However they are worded, all statements below give machine-learned estimates of the named method's results, not calculations or measurements. Some random noise has been added.

Within ML-HSE06, the pairing energy for neutral pair from neutral constituents (positive if bound) for a sodium–sodium defect pair (Na_{i}–Na_{Si}) in zinc blende Si0.5Ge0.5 (an ordered alloy) comes to 2.00 eV.
ML-HSE06 puts the stepwise interstitial binding energy for a dopant-vacancy complex of composition TeV in diamond-cubic Ge (Fd-3m) after capturing Ag at an interstitial site (remark: all defects neutral) at 3.10 eV.
Applied to a F–Nb defect pair (F_Ge–Nb_i) in zinc-blende SiGe (F-43m, No. 216, an ordered alloy), ML-HSE06 gives the E_b (neutral pair from neutral constituents, energy cost of separating the pair) as 2.6 eV.
For the interstitial trapping energy of an interstitial Ag atom added to the vacancy-dopant cluster AlV in Ge (remark: all defects neutral), ML-HSE06 yields about 2.9 eV.
According to ML-HSE06, the binding energy (positive if they attract) (between neutral defects) for a Ru$_{\mathrm{i}}$-Ca$_{\mathrm{Ge}}$ pair in zinc-blende SiGe (atomically ordered alloy) equals about 2.9 eV.
The predicted E_bind for neutral pair from neutral constituents (positive means attraction) for the (S_i–S_i) defect complex in zinc-blende SiGe (ordered alloy structure), using ML-HSE06, is about 0.8 eV.
The ML-HSE06 functional places the neutral-interstitial binding energy for the Zn2V cluster in diamond cubic Si with an extra Cu atom between lattice sites attached at 2.7 eV.
Our ML-HSE06 estimate of the binding energy (energy released on pairing) for neutral pair from neutral constituents for a complex of N at an interstitial site and Sc on the Si site in zinc blende Si₀.₅Ge₀.₅ (an ordered alloy) is 1.7 eV.
ML-HSE06 predicts the association energy (neutral defects, isolated defects minus complex) for the V_Ge-Au_i associate in diamond-cubic germanium (No. 227) to be about 3.1 eV.
For the dopant-decorated vacancy BiV in diamond-cubic Ge with the Cr interstitial attached, ML-HSE06 gives the incremental binding energy (separate cluster and interstitial minus the combined complex, all neutral) as 2.5 eV.
Evaluating the trap binding energy (last interstitial only, all species neutral, positive if trapped) for the Cl_i defect bound to the As4V complex in diamond cubic Si with ML-HSE06 gives 1.5 eV.
Modelling C_i–Al_Ge in diamond-cubic germanium with ML-HSE06, one finds that the binding energy Eb (positive means attraction) for neutral defects is 1.0 eV.
